* tetragonal BeIn2GeSb4 (I-4): ML-r2SCAN net magnetic moment μ 0.000 μB per atom
* trigonal SrLaAu2 (P-3m1): ML-r2SCAN wavelength of the dip in reflectivity 410 nm
* YSi2(001) [I41/amd] on Cr3C2(001) [Pnma]: ML-r2SCAN+rVV10 minimum atom–atom distance between film and substrate 2.21 angstrom
* tetragonal LaPt2GeAs (I4mm): ML-r2SCAN ratio of bulk modulus to shear modulus 2.95
* Zr2NbV12SiP8 (P2/m), neutral Si vacancy, Si-rich: ML-r2SCAN ΔEf without atomic relaxation 3.14 eV
* P6/mmm YGa2(10-11) on C2/m CuAl(10-1): ML-r2SCAN+rVV10 minimum atom–atom distance between film and substrate 2.37 angstrom
* monoclinic Ti3Ga6Te4Se17O14 (P21): ML-r2SCAN second-order elastic constant C66 20.2 GPa
* monoclinic Li5Sc5Rh5Ni2In3 (C2): ML-r2SCAN+rVV10 cell volume per atom 15.4 Å3/atom